According to ML-r²SCAN+rVV10, gallium-silicon-arsenic-tellurium glass (20 at.% Ga, 4 at.% Si, 16 at.% As and 60 at.% Te) (remark: a learned potential made the glass) has a mean nearest-neighbour bond distance of 2.640 angstrom.

According to ML-r²SCAN+rVV10, zirconium-carbon glass (6 at.% Zr and 94 at.% C, 3.102 g/cc) (remark: a learned potential made the glass) has a mean nearest-neighbour bond distance of 1.591 angstrom.

At the ML-r²SCAN+rVV10 level, Ga$_{23.9}$Sn$_{13.4}$O$_{62.7}$ glass (remark: a learned potential made the glass) shows a mean nearest-neighbour bond distance of 1.971 angstrom.

At the ML-r²SCAN+rVV10 level, Hf$_{27.5}$Al$_{5.9}$Zr$_{3.3}$O$_{49.4}$N$_{13.9}$ glass (remark: a learned potential made the glass) shows a mean nearest-neighbour bond distance of 2.088 angstrom.

At the ML-r²SCAN+rVV10 level, Ba$_{18.6}$Ta$_{17.9}$O$_{63.4}$ glass (remark: a learned potential made the glass) shows a mean nearest-neighbour bond distance of 2.442 angstrom.

According to ML-r²SCAN+rVV10, SiN$_{0.923}$ glass (2.700 g/cc) (remark: a learned potential made the glass) has a mean nearest-neighbour bond distance of 1.865 angstrom.

At the ML-r²SCAN+rVV10 level, amorphous Zr54La23O19H4 at 2.655 g/cm³ (remark: a learned potential made the glass) shows a mean nearest-neighbour bond distance of 2.675 angstrom.

At the ML-r²SCAN level, non-crystalline nickel-cobalt-boron (54 at.% Ni, 25 at.% Co and 21 at.% B) (remark: a learned potential made the glass) shows a mean nearest-neighbour bond distance of 2.380 angstrom.

At the ML-r²SCAN level, non-crystalline zirconium-yttrium-silicon (74 at.% Zr, 6 at.% Y and 20 at.% Si) (remark: a learned potential made the glass) shows a mean nearest-neighbour bond distance of 3.152 angstrom.

According to ML-r²SCAN+rVV10, Al$_{17.1}$Ga$_{11.4}$W$_{7.1}$O$_{64.3}$ glass (remark: a learned potential made the glass) has a mean nearest-neighbour bond distance of 1.833 angstrom.

At the ML-r²SCAN+rVV10 level, amorphous Mo68Si16B16 oxide (remark: a learned potential made the glass) shows a mean nearest-neighbour bond distance of 1.801 angstrom.

At the ML-r²SCAN level, amorphous Co54B15Fe17Nb14 (remark: a learned potential made the glass) shows a mean nearest-neighbour bond distance of 2.515 angstrom.

According to ML-r²SCAN, amorphous Cu64La36 (remark: a learned potential made the glass) has a mean nearest-neighbour bond distance of 3.033 angstrom.

According to ML-r²SCAN+rVV10, Te$_{30.8}$Ca$_{3.8}$O$_{65.4}$ glass (remark: a learned potential made the glass) has a mean nearest-neighbour bond distance of 2.036 angstrom.

According to ML-r²SCAN+rVV10, B$_{16.1}$Si$_{12.4}$Al$_9$O$_{62.5}$ glass (remark: a learned potential made the glass) has a mean nearest-neighbour bond distance of 1.565 angstrom.

At the ML-r²SCAN+rVV10 level, magnesium-selenium glass (21 at.% Mg and 79 at.% Se) (remark: a learned potential made the glass) shows a mean nearest-neighbour bond distance of 2.418 angstrom.